Please note that all values here are machine-learned estimates of the indicated method's results, not actual calculations or measurements. Some random noise has been added.

We consider a defect pair in SiGe with a single Ni atom replacing Si next to the Re-on-Ge substitution, for which the surrogate HSE06 binding energy (separated minus paired, all defects neutral) is 0.9 eV.
Property: interstitial detachment energy (cost of moving the added interstitial far from the cluster, all species neutral); system: interstitial Zn bound to the vacancy-dopant cluster B3V in silicon; surrogate HSE06 value: 3.9 eV.
The surrogate r2SCAN number for the segregation energy (negative when the best interface site is more stable than a site inside the semiconductor) of Ga substituting for Si at the interface that Si(001) forms with ZrNi3 (remark: an idealized interface) is -0.7 eV.
For reference, the surrogate r2SCAN+rVV10 work of adhesion (energy per area to part the interface into relaxed surfaces, leaving the impurity where the energy is lower) for rock salt-type TiN(110) covered first with H at a coverage of 0.85 ML and then with Ag(111) (remark: this method has passed no lab check, and failed one on pairs that react) is 1.1 J/m².
In surrogate HSE06, the binding energy (energy released when two neutral defects form a neutral pair) associated with an interstitial Co atom adjacent to a single Sc interstitial in SiGe (F-43m) is about 1.49 eV.
The surrogate r2SCAN prediction for the bulk-to-interface segregation energy of the Be_Si substitutional defect at an interface site in the PdSi/Si(110) stack (remark: an idealized interface) is -1.3 eV.
Within the surrogate r2SCAN approximation, the solute segregation energy (energy with the dopant at its preferred interface site less that with it in the semiconductor) for an extra Cr atom between lattice sites where ZrW2 meets Si(111) (remark: an idealized interface) takes the value -1.5 eV.
